Machine-learning estimates, not calculations

- Y2O3 (Ia-3), S migration by the interstitial mechanism, bixbyite, charge +2: surrogate DFT (r2SCAN) migration barrier 1.56 eV
- zinc-blende GaP (F-43m), Se on P's site next to Ti on Ga's site: ML-hybrid DFT (HSE06) (remark: shallow levels aren't counted) E(1+/0) - E_VBM 1.31 eV
- zircon-type HfSiO4, Mg at the Hf position adjacent to Sc at the Hf position: surrogate hybrid DFT (HSE06) binding energy of the complex (Mg_Hf¹⁻ + Sc_Hf¹⁻ -> (Mg_Hf–Sc_Hf)²⁻, > 0 is attractive) -0.09 eV
- cubic Sc2O3 (Ia-3), B on Sc's site next to La on Sc's site: estimated hybrid DFT (HSE06) binding energy of the complex (B_Sc¹⁺ + La_Sc⁰ -> (B_Sc–La_Sc)¹⁺, > 0 is attractive) 0.82 eV